However they are worded, all statements below give machine-learned estimates of the named method's results, not calculations or measurements. Some random noise has been added.

As for substitutional P on the Ge site at the interface of Ge(110) with an overlayer of Mo (remark: an idealized interface), the interfacial dopant segregation energy with estimated DFT (r2SCAN) comes out at about -1.9 eV.
Using estimated DFT (r2SCAN), we find that the work of separation (relaxed, with the impurity staying on whichever surface gives the lower energy) for Pd(111)/Hf-ended SrHfO₃(101) with 10.5 atoms of Cl per square nanometre between film and substrate (remark: not checked against measurements) is 0.5 J/m2.
System: the B interstitial sitting between the amorphous TiO₂ film and the Ge(100) surface (remark: an idealized interface; a learned potential made the glass); functional: estimated DFT (r2SCAN); bulk-to-interface segregation energy: -5.3 eV.
The estimated hybrid DFT (HSE06) functional places the E_bind (neutral defects, positive means attraction) for Ni on Si's site next to interstitial Au in diamond cubic Si (Fd-3m) at about 2.3 eV.
The estimated hybrid DFT (HSE06) functional places the pairing energy (isolated neutral defects minus neutral pair, positive if bound) for the Li adatom and one Au atom in place of a host W atom side by side in ML WSe₂ at about 2.2 eV.
Estimated hybrid DFT (HSE06) | the vacancy-dopant cluster Sb3V in diamond cubic Si (Fd-3m) with an extra Ag atom between lattice sites attached | interstitial binding energy (relative to the existing neutral cluster and a distant neutral interstitial, positive if bound) | 2.76 eV
According to estimated DFT (r2SCAN), the minimum segregation energy (interface minus semiconductor interior, at the most favourable site) for substitutional Bi on the Si site at the interface of SiGe(110) with an overlayer of Nb₃Au₂ (remark: an idealized interface) equals -1.04 eV.
For an In-on-W substitution complexed with an As-on-S substitution in tungstenite (WS₂) (P6₃/mmc, No. 194), we find the estimated hybrid DFT (HSE06) E_bind (neutral defects, positive if bound) to be 0.1 eV.
